Assume the ML-estimated bulk modulus B of Ir4O5 is 291 gigapascals.

Assume the ML-estimated forbidden gap of Tl2Hg2.31Mg0.69Se4 is 1.4 eV.

Assume the ML-estimated forbidden gap of Bi2Br0.3Cl0.7O4Y is 2.6 eV.

Assume the ML-estimated refractive index of BaMgAs2O7 is 1.7.

Assume the ML-estimated bulk modulus B of Ir0.06Rh0.94 is 276 gigapascals.

Assume the ML-estimated point of fusion of CaCd is 950 K.

Assume the ML-estimated Debye temperature θ_D of Ba0.92Ni4Sb4.1Sn7.9 is 274 K.

Assume the ML-estimated atomic volume Ω of Cs(CH)3 is 14.36 Å³ per atom.

Assume the ML-estimated room-temperature thermal conductivity of La2SnO5 is 0.011 W/(cm K).

Assume the ML-estimated unit-cell parameter c of hexagonal Al4SnC4 (P6_3mc) is 20.89 ångströms.

Assume the ML-estimated enthalpy of formation of LaZr3 is 0.02 eV/at..

Assume the ML-estimated forbidden gap of KBiTe2 is 0.60 eV.